| Compound | Symmetry | Method | Resistivity × MFP along the best axis [×10⁻¹⁶ Ω m²] |
|---|---|---|---|
| TiMo₃C₂As₂ | P4mm, #99 | ML-DFT-r2SCAN | 14.1 |